Learned estimates of DFT results (not first-principles results):

Calculations on the Rh2Si/In2AsP(001) interface with ML-r2SCAN meta-GGA yield an interface energy of 0.89 J/m². With ML-r2SCAN meta-GGA, we obtain for HoGa31O48 (holmium gallium oxide) (P1, No. 1) an electronic permittivity of 3.95.